Estimated by a model fitted to DFT

ML-predicted r2SCAN+rVV10 predicts that P4/mbm Mo3B2(110) on P63/mmc Pm(0001) has an ideal work of separation (W_sep) of 3.69 J/m².

ML-predicted r2SCAN+rVV10 predicts that Im-3m Fe(110) on C2/m SrBi2O4(100) (remark: this method failed a lab check: work of separation) has an ideal work of separation (W_sep) of 0.85 J/m².

ML-predicted r2SCAN+rVV10 gives Fm-3m LaSb(100) on Pm-3m TiIr3(110) an ideal work of separation (W_sep) of 2.8 J/m².

ML-predicted r2SCAN+rVV10 predicts that tetragonal WSi2(001) covered by tetragonal Hf3Ge2(100) has an ideal work of separation (W_sep) of 3.65 J/m².

ML-predicted r2SCAN+rVV10 gives Im-3m Ta(111) on Fm-3m PbF2(111) (remark: this method failed a lab check: work of separation) an ideal work of separation (W_sep) of 1.71 J/m².

ML-predicted r2SCAN+rVV10 predicts that cubic GeTe(110) covered by monoclinic Co2Al9(101) (remark: this method failed a lab check: work of separation) has an ideal work of separation (W_sep) of 1.66 J/m².

ML-predicted r2SCAN+rVV10 gives tetragonal PbTiO3(100) covered by cubic TiW(100) [bcc (100)] (remark: this method failed a lab check: work of separation) an ideal work of separation (W_sep) of 2.82 J/m².

ML-predicted r2SCAN+rVV10 predicts that orthorhombic LaAsTe(100) covered by trigonal V6C5(0001) (remark: this method failed a lab check: work of separation) has an ideal work of separation (W_sep) of 1.42 J/m².